| Formula | Space group | Functional | Remark | top zone-centre optical mode [1/cm] |
|---|---|---|---|---|
| VNiSc2O6 | R3 | ML-r2SCAN+U | without LO-TO splitting | 692 |